Approximate values: calculated results with some random noise added.

If you need the E_form(vacancy) for Ti-vacancy-assisted migration of Ti-site Ni in hcp titanium, approximate DFT-r2SCAN gives about 2.19 eV.
As for the In0.5Al0.5As/In0.5Ga0.5As(001) interface, the valence band discontinuity ΔEv (positive if higher in In0.5Al0.5As) with approximate DFT-HSE06 comes out at -0.27 eV.
In the approximate r2SCAN+rVV10 with HSE06 band edges description of In2Se3-tet on PbBi2Te4 (remark: this method failed a lab check: barrier for holes), the valence band discontinuity ΔEv (positive if higher in PbBi2Te4) is about -0.14 eV.
Next is a-Mo0.33Si0.67/Si (contact sample 1, dopant: As_Si, plane 5, site 1, NN: 4 Si), where approximate r2SCAN (VASP, relaxed) puts the segregation energy with respect to a bulk site at -0.16 eV.
The valence band discontinuity ΔEv (positive if higher in AlGaN2) that approximate r2SCAN+rVV10 with HSE06 band edges assigns to AlGaN2(100) [wurtzite (11-20)]/Ca3Ti2O7(110) is 1.1 eV.
Based on approximate HSE06+SOC, the segregation energy with respect to a bulk site for the tin atom replacing silicon at film site 22, with 8 titanium and 2 silicon neighbours, in wide sample 4 of an amorphous Ti0.50Si0.50 contact to silicon is estimated at about 0.88 eV.
The charge-state transition level (2−/−) referenced to the VBM for an Al–Ga defect pair (Al_Si–Ga_Si) in low quartz (silicon dioxide), according to approximate PBE0, is 3.84 eV.
Note on the SrSnO3/SrHfO3 interface, coherently strained to (001)-oriented LaInO3: valence band discontinuity ΔEv (positive if higher in SrSnO3) with approximate dielectric-dependent hybrid+SOC is about -0.05 eV.
Approximate DFT-r2SCAN metastable charge-state transition level (3−/2−) referenced to the VBM for Sr on Hf's site next to Ta on Hf's site in HfO2 (Pca21): 4.2 eV.
Approximate DFT-r2SCAN predicts the binding energy of the complex ((B_Ga–Li_i)[+] formed from B_Ga[0] + Li_i[+], positive means attraction) for a B–Li defect pair (B_Ga–Li_i) in zinc blende gallium(III) arsenide to be about -0.1 eV.
With exchange and correlation described by approximate PBE0, the charge-state transition level (0/2+) referenced to the VBM for a Mg–vacancy defect pair (Mg_Zn–V_O) in wurtzite zinc(II) oxide (P63mc) is 1.7 eV.
The short answer is that the approximate r2SCAN+rVV10 with HSE06 band edges valence band discontinuity ΔEv (positive if higher in PtTeSe) for a CdCl2/PtTeSe heterobilayer (remark: this method failed a lab check: barrier for holes) is 3.18 eV.
Our approximate r2SCAN+rVV10 with HSE06 band edges estimate of the Schottky barrier Φn for Au(001) in contact with CeO2(111) is about 1.1 eV.
The table lists the approximate DFT-HSE06 binding energy of the complex ((Zr_Y–V_O)[3+] formed from Zr_Y[+] + V_O[2+], positive means attraction) for a Zr–vacancy defect pair (Zr_Y–V_O) in bixbyite yttria as about -0.24 eV.
Next is largely disordered Ba on an a-ZrO2 substrate, interfacial oxygen 4.5 nm⁻² (remark: a learned potential made the glass), where approximate DFT-r2SCAN puts the unrelaxed W_sep at about 3.0 J/m2.
For a Ca–H defect pair (Ca_Y–H_i) in cubic yttria, approximate DFT-HSE06 gives the charge-state transition level (0/+) referenced to the VBM as about 0.73 eV.
Method: approximate DFT-HSE06; property: binding energy of the complex (neutral defects, positive means attraction); structure: a Si–H defect pair (Si_Zr–H_i) in baddeleyite (zirconium dioxide); value: about 1.2 eV.
